According to ML-r2SCAN meta-GGA, As<sub>4</sub>Au<sub>6</sub>Hf<sub>7</sub>Mg<sub>5</sub> (Pbcm) has a shear modulus of 51 GPa.

At the ML-r2SCAN and r2SCAN+rVV10 level, HfS<sub>5</sub>ScSe (Pm) shows a high-frequency relative permittivity of 7.3.